Machine-learning estimates for possibly hypothetical materials (not first-principles results).

- CsRbTeF6 [P3]: ML-hybrid DFT (HSE06) refractive index (RI) 1.493
- Ba5Bi8Zn4O21 [I4/m]: ML-r2SCAN shifted to the HSE06 gap birefringence in the long-wavelength limit 0.030
- Rb2GdHg2BiF12 [P312]: ML-r2SCAN shifted to the HSE06 gap Abbe number V_d 46.7
- SbGaCuO6 [P-31c]: ML-DFT (r2SCAN) dip reflectivity R_dip 16.2 %